Neural-network predictions for materials that may not exist (not simulated directly).

rubidium tin chloride (RbSn2Cl5) (space group I4/mcm, tetragonal), Rb–Sn antisite pair, charge: 0; ML-r²SCAN+rVV10; energy to exchange two nearby atoms 0.35 eV
indium tungsten nitride (In2WN2) (space group Pbam, orthorhombic); ML-r2SCAN; phonon-limited resistivity at 300 K 22.3 μΩ cm
Ga4YCeNa6Se12 (space group Pm, monoclinic); ML-r²SCAN+rVV10; mean electron mass 1.11 m_e
hafnium zinc boride (HfZnB) (space group P-3m1, trigonal); ML-r2SCAN; estimated band gap 0.00 eV